Approximate values from a learned model (not simulated directly):

[ML-r²SCAN+U] GdCrTe3O12 in Pnma, No. 62: formation enthalpy = -1.65 eV per atom